README: all listed values are machine-learned estimates of what the stated method would give and should not be cited as calculations or measurements. Some random noise has been added.

The interface segregation energy (referenced to the dopant inside the semiconductor, negative if the best interface site attracts it) obtained with ML-DFT-r2SCAN for vanadium at an interstitial site at the boundary between Si(001) and a film of a-Lu0.8Ti0.2O1.6 (remark: an idealized interface; a learned potential made the glass) is -1.48 eV.
For a system consisting of Be at a site normally held by Si at the interface that Si(110) forms with Nb2Se3 (relaxed from COD 2107255) (remark: an idealized interface), the ML-DFT-r2SCAN best-site segregation energy is -2.4 eV.
Entry for O_Ge–N_i in zinc-blende SiGe (F-43m, #216, modeled as an ordered alloy): ML-DFT-HSE06 binding energy of the complex for neutral defects (positive = bound) = 2.7 eV.
For Se on As's site next to interstitial Ti in zinc-blende AlAs (F-43m), we find the ML-DFT-HSE06 E<sub>bind</sub> (positive means attraction) for neutral pair from neutral constituents to be 0.1 eV.
For interstitial O next to interstitial vanadium in diamond cubic Si (Fd-3m), we find the ML-DFT-HSE06 binding energy (positive if they attract) (between neutral defects) to be 0.72 eV.
According to ML-DFT-r2SCAN, the relaxed interfacial work of separation for a layer of Ca(111) on a substrate of Al-terminated Ti2AlC(0001) with 5.2 atoms of F per square nanometre sandwiched between them (remark: not checked against measurements) equals 1.4 J/m^2.
ML-DFT-HSE06 predicts the binding energy (positive if they attract) (between neutral defects) for Fe on Ga's site next to N on O's site in β-Ga2O3 (C2/m) to be about 0.55 eV.
In the case of a complex of a sodium interstitial defect and platinum on a lattice site in diamond-cubic germanium (Fd-3m), the complex binding energy (neutral defects, positive = bound) from ML-DFT-HSE06 is 1.4 eV.
In the case of the Mo_i defect at the junction of Ta2Si (CuAl2 type) and SiGe(001) (remark: an idealized interface), the interfacial segregation energy from ML-DFT-r2SCAN is about -2.8 eV.
For a system consisting of NbCr2 on Si(001) with the Be-on-Si substitution at the interface (remark: an idealized interface), the ML-DFT-r2SCAN energy of segregation (dopant at the optimal interface site minus dopant in the semiconductor) is -1.9 eV.
ML-r2SCAN+rVV10 puts the interfacial work of separation for a film of Au(111) on Ti-terminated TiB2(0001) with 3.6e14 B atoms per square centimetre at the interface (remark: this method has passed no lab check, and failed one on pairs that react) at about 4.8 J/m^2.
